Machine-learning estimates, not calculations

crystal, theory, remark, interface separation energy [J m⁻²]
YbPd(110) [Pm-3m] deposited on AlGaAs2(001) [P-4m2] [zincblende (100)], estimated r2SCAN+rVV10, this method failed a lab check: work of separation, 1.92
MoB2(10-11) [R-3m] deposited on C(100) [Fd-3m], estimated r2SCAN+rVV10, this method failed a lab check: work of separation, 5.57